At the ML-HSE06 level, the S self-interstitial in ordered CdSe0.2S0.8 [I4/mmm] (remark: further charges may be stable) shows a donor ionization energy (+1/0) of 0.71 eV.

According to ML-DD-RSH-CAM, an O dopant on a P site in ZnP2 [P43212] (remark: further charges may be stable) has a donor ionization energy (+1/0) of 1.07 eV.

At the ML-HSE06 level, a Si dopant on an Al site in ordered Ga0.75Al0.25N [Cm] (remark: further charges may be stable) shows a donor ionization energy (+1/0) of 0.00 eV.

At the ML-DD-RSH-CAM level, interstitial Pt in Y3Pt3Sb4 [I-43d] (remark: further charges may be stable) shows a donor ionization energy (+1/0) of 0.56 eV.

According to ML-DD-RSH-CAM, a Te dopant on a Sb site in GeSi2Sb3 [C2/m] (remark: further charges may be stable) has a donor ionization energy (+1/0) of 0.01 eV.

According to ML-DD-RSH-CAM, an O-site vacancy in PuLaLi2O2Se2 [P4mm] (remark: further charges may be stable) has a donor ionization energy (+1/0) of 1.14 eV.

At the ML-r2SCAN with HSE06 band edges level, a F-site vacancy in rhombohedral ScF3 [R-3c] (remark: further charges may be stable) shows a donor ionization energy (+1/0) of 2.01 eV.

At the ML-r2SCAN with HSE06 band edges level, a Mo-site vacancy in majindeite (Mo3Mg2O8) (remark: further charges may be stable) shows a donor ionization energy (+1/0) of 1.78 eV.

According to ML-r2SCAN with HSE06 band edges, a S dopant on a N site in Hf2N2Se [P63/mmc] (remark: further charges may be stable) has a donor ionization energy (+1/0) of 0.00 eV.

At the ML-r2SCAN with HSE06 band edges level, a Cl dopant on a S site in ScCuS2 [P3m1] (remark: further charges may be stable) shows a donor ionization energy (+1/0) of 0.02 eV.

According to ML-r2SCAN with HSE06 band edges, Pt on the Ba site in PtSm2BaO5 [P4/mbm] (remark: further charges may be stable; 4f levels left out) has a donor ionization energy (+1/0) of 3.20 eV.

At the ML-HSE06 level, a H dopant on an O site in GaInZnO4 [R3m] (remark: further charges may be stable) shows a donor ionization energy (+1/0) of 0.01 eV.

According to ML-HSE06, Ir at an interstitial site in Ti4BaO9 [Pmmn] (remark: further charges may be stable) has a donor ionization energy (+1/0) of 1.24 eV.

At the ML-r2SCAN with HSE06 band edges level, a P dopant on an As site in Co5Ta4As5 [I-4] (remark: further charges may be stable) shows a donor ionization energy (+1/0) of 1.17 eV.

At the ML-HSE06 level, Mn on Mg's site in Rb4Mg3H10 [Cmce] (remark: further charges may be stable) shows a donor ionization energy (+1/0) of 2.56 eV.

According to ML-HSE06, a Se dopant on a N site in beta-Li3BN2 (remark: further charges may be stable) has a donor ionization energy (+1/0) of 1.53 eV.

At the ML-DD-RSH-CAM level, a Cl-site vacancy in RbZn2BO3Cl2 [R32] (remark: further charges may be stable) shows a donor ionization energy (+1/0) of 2.17 eV.

At the ML-HSE06 level, Fe on Si's site in Mg2Si2SbP3 [C2] (remark: further charges may be stable) shows a donor ionization energy (+1/0) of 1.47 eV.

At the ML-HSE06 level, a vanadium dopant on a Mg site in ordered MgTe0.75S0.25 [Pmn21] (remark: further charges may be stable) shows a donor ionization energy (+1/0) of 2.09 eV.

At the ML-HSE06 level, a Se dopant on an As site in CuCaAs [P63/mmc] (remark: further charges may be stable) shows a donor ionization energy (+1/0) of 0.01 eV.

At the ML-r2SCAN with HSE06 band edges level, Zr on Y's site in YOCl [P4/nmm] (remark: further charges may be stable) shows a donor ionization energy (+1/0) of 1.64 eV.

At the ML-HSE06 level, a Sn-site vacancy in SnMg2GeN4 [I-42m] (remark: further charges may be stable) shows a donor ionization energy (+1/0) of 0.73 eV.

According to ML-HSE06, interstitial Li in Ca2Ge [Pnma] (remark: further charges may be stable) has a donor ionization energy (+1/0) of 0.01 eV.

According to ML-HSE06, Sb on the In site in InSr2SbO6 [P21/c] (remark: further charges may be stable) has a donor ionization energy (+1/0) of 0.32 eV.

According to ML-HSE06, an Er dopant on a Cd site in ZnCdHg2S4 [I-42m] (remark: further charges may be stable; 4f levels left out) has a donor ionization energy (+1/0) of 0.00 eV.

According to ML-r2SCAN with HSE06 band edges, Ge on the Ti site in CoZnTi2Ge2O10 [P21/c] (remark: further charges may be stable) has a donor ionization energy (+1/0) of 3.38 eV.

At the ML-HSE06 level, a La dopant on a Ba site in ScCuBaS3 [Cmcm] (remark: further charges may be stable) shows a donor ionization energy (+1/0) of 0.03 eV.

At the ML-HSE06 level, Ru on Cd's site in Cd3Se2S [Cc] (remark: further charges may be stable) shows a donor ionization energy (+1/0) of 0.70 eV.

According to ML-r2SCAN+rVV10 with HSE06 band edges, a Re dopant on a W site in ordered WSe0.5S1.5 [Pm] (remark: further charges may be stable) has a donor ionization energy (+1/0) of 0.41 eV.

According to ML-HSE06, a Sr dopant on an Ag site in Ag3InSe2S2 [P1] (remark: further charges may be stable) has a donor ionization energy (+1/0) of 0.06 eV.

According to ML-HSE06, interstitial F in MgSb2F12 [P-1] (remark: further charges may be stable) has a donor ionization energy (+1/0) of 5.58 eV.

At the ML-r2SCAN+rVV10 with HSE06 band edges level, Al on Cd's site in Cd2TeSe [P-4m2] (remark: further charges may be stable) shows a donor ionization energy (+1/0) of 0.02 eV.